Estimated by a model fitted to DFT

{"compound": "Al3Sc(111) on ZrC(110) (rock salt structure)", "method": "ML-r2SCAN+rVV10", "remark": "this method has passed no lab check, and failed one on pairs that react", "work of separation (WoS) [J/m^2]": 3.76}